formula & method & remark & ideal work of separation [J/m2] \\
\hline
Ba(110) on Na2O(111) (antifluorite structure) & ML-r²SCAN+rVV10 & this method failed a lab check & 0.4 \\